## Cu3MgSi2 [Immm, No. 71]
ML-r²SCAN results
estimated energy gap: 0.0 eV

## melt-quenched amorphous Ge0.3Sb0.15Te0.39Se0.16
ML-r²SCAN+rVV10 results
remark: a learned potential made the glass
Young's modulus E: 24 GPa

## melt-quenched amorphous Zn0.73W0.13In0.1Ge0.04O1.35
ML-r²SCAN with HSE06's shift results
remark: a learned potential made the glass; this method failed a lab check
estimated optical band gap (Tauc): 3.1 eV

## YZn(111) [Pm-3m]/SrMoO4(001) [I4_1/a] interface
ML-r²SCAN+rVV10 with HSE06 band edges results
remark: this method failed a lab check
electron injection barrier: 0.4 eV